Machine-learning estimates, not calculations

When Fm-3m Al(100) on P4/nmm LaOF(101) is calculated with surrogate r²SCAN+rVV10 (remark: this method failed a lab check: work of separation), the W_sep is 0.82 J/m^2.